Neural-network predictions for known or invented materials (not calculations).

[ML-r2SCAN+rVV10 and r2SCAN] potassium manganese rhodium sulfide K₂MnRh₂S₆ (space group P321, #150): largest longitudinal g = 14 mV m/N
[ML-r2SCAN+rVV10 with HSE06 band edges] Sr₂Si (100) (Pnma)/Ba₃P₂O₈ (0001) (R3̄m) stack: conduction offset (film less substrate) = -1.1 eV
[ML-r2SCAN] Cr-Ru compound Cr₃Ru₅ (space group I4/mmm, #139): elastic constant (C12) = 138 GPa
[ML-r2SCAN] Sc-Nb-Pt compound Sc₂NbPt₉ (space group P4/mmm, #123): elastic constant (C11) = 342 GPa